Output of a DFT surrogate for real and hypothetical materials (not first-principles results).

With ML-r2SCAN+rVV10 with HSE06 band edges, we obtain for Ni(111) deposited on berlinite-type GaPO4(01−12) a barrier height ΦBn of 2.5 eV.

Calculations on Rh(111) deposited on lithiophosphate-type Li3PO4(010) with ML-r2SCAN+rVV10 with HSE06 band edges yield a barrier height ΦBn of 4.5 eV.

With ML-r2SCAN+rVV10 with HSE06 band edges, we obtain for Ni(111) deposited on B-type pentoxide-type Ta2O5(110) a barrier height ΦBn of 1.9 eV.

With ML-r2SCAN+rVV10 with HSE06 band edges, we obtain for Ce(111) deposited on lithiophosphate-type Li3PO4(110) a barrier height ΦBn of 3.0 eV.

Calculations on Sc(0001) deposited on matlockite-type LaOBr(001) with ML-r2SCAN+rVV10 with HSE06 band edges yield a barrier height ΦBn of 0.8 eV.

Calculations on Cu(001) deposited on rock salt-type NaF(001) with ML-r2SCAN+rVV10 with HSE06 band edges yield a barrier height ΦBn of 4.0 eV.

With ML-r2SCAN+rVV10 with HSE06 band edges, we obtain for AgMg(110) on LaGaO3(100) (orthorhombic perovskite structure) a barrier height ΦBn of 1.6 eV.

With ML-r2SCAN+rVV10 with HSE06 band edges, we obtain for AgMg(110) deposited on SiO2(0001) (quartz type) a barrier height ΦBn of 1.8 eV.

Calculations on Cu3Au(111) on BeO(10−10) (wurtzite structure) with ML-r2SCAN+rVV10 with HSE06 band edges yield a barrier height ΦBn of 5.5 eV.

With ML-r2SCAN+rVV10 with HSE06 band edges, we obtain for RuAl(110) deposited on M′-fergusonite-type YTaO4(−111) a barrier height ΦBn of 1.9 eV.

Calculations on Bi(0001) on Bi2O3(010) (bismite structure) with ML-r2SCAN+rVV10 with HSE06 band edges yield a barrier height ΦBn of 1.4 eV.

Calculations on Cu(001) on MgF2(110) (rutile structure) with ML-r2SCAN+rVV10 with HSE06 band edges yield a barrier height ΦBn of 2.8 eV.

Calculations on Ce(001) deposited on TiO2(001) (anatase type) with ML-r2SCAN+rVV10 with HSE06 band edges yield a barrier height ΦBn of -0.1 eV.

With ML-r2SCAN+rVV10 with HSE06 band edges, we obtain for Pd(001) deposited on SrO-terminated cubic perovskite-type SrTiO3(001) a barrier height ΦBn of 1.5 eV.

With ML-r2SCAN+rVV10 with HSE06 band edges, we obtain for Zr(0001) on LaAlO3(10−10) (rhombohedral perovskite structure) a barrier height ΦBn of 1.2 eV.

With ML-r2SCAN+rVV10 with HSE06 band edges, we obtain for NiAl(110) on YPO4(100) (zircon structure) a barrier height ΦBn of 3.4 eV.